GdWO4Cl (space group C2/m); ML-r2SCAN+U and HSE06; total (electronic + ionic) dielectric constant 8.5
Nb2Te4O13 (space group P-1); ML-r²SCAN; total (electronic + ionic) dielectric constant 33.3
K2Ni2TeO6 (space group C2/m); ML-r2SCANh; total (electronic + ionic) dielectric constant 7.6
FeSc2O4 (space group I41/amd); ML-r2SCAN+U and HSE06; total (electronic + ionic) dielectric constant 17.3
LiSrP (space group P-6m2); ML-r2SCANh; total (electronic + ionic) dielectric constant 16.1
α-LiBO2; ML-r²SCAN; total (electronic + ionic) dielectric constant 5.18
Rb16AgAuCl4O7 (space group P21); ML-r2SCAN and r2SCAN+rVV10; total (electronic + ionic) dielectric constant 8.3
Ba2ZrCo2SiO8 (space group P63); ML-r2SCAN+U and HSE06; total (electronic + ionic) dielectric constant 15.2
CuHg2AlS4 (space group I-42m); ML-r2SCAN and r2SCAN+rVV10; total (electronic + ionic) dielectric constant 15.3
Cs2CrOCl5 (space group Aem2); ML-r2SCAN+rVV10 and HSE06; total (electronic + ionic) dielectric constant 5.14
Na2HfTeO6 (space group R3); ML-HSE; total (electronic + ionic) dielectric constant 10.7
La2MgMoO6 (space group C2/m); ML-r²SCAN; total (electronic + ionic) dielectric constant 25.6
Ba2Al4CuPtO10 (space group P-1); ML-r2SCAN and HSE06; total (electronic + ionic) dielectric constant 9.2
Na5ReN4 (space group Pmmn); ML-r2SCANh; total (electronic + ionic) dielectric constant 7.1
LiNdP4O12 (space group C2/c); ML-r²SCAN; total (electronic + ionic) dielectric constant 6.13
Al2GeO4(OH)2 (space group C2/c); ML-r²SCAN; total (electronic + ionic) dielectric constant 7.5
Rb4Na3Gd2H13 (space group Fm-3m); ML-r²SCAN; total (electronic + ionic) dielectric constant 8.6
Sr4AlTaO8 (space group Cmmm); ML-r2SCAN+U; total (electronic + ionic) dielectric constant 18.5
Bi2Al4O9 (space group P21212); ML-r²SCAN; total (electronic + ionic) dielectric constant 13.7
Er3O2F5 (space group Pnma); ML-r²SCAN; total (electronic + ionic) dielectric constant 11.9
BaAlF5 (space group P-1); ML-PBE0; total (electronic + ionic) dielectric constant 8.7
CdSc2Fe4MnO12 (space group P-1); ML-r²SCAN; total (electronic + ionic) dielectric constant 22.5
YTeO3(CO3) (space group Cm); ML-r2SCAN and r2SCAN+rVV10; total (electronic + ionic) dielectric constant 11.2
BaMnCrF7 (space group C2/c); ML-r2SCAN+U, with HSE06's ε∞; total (electronic + ionic) dielectric constant 9.2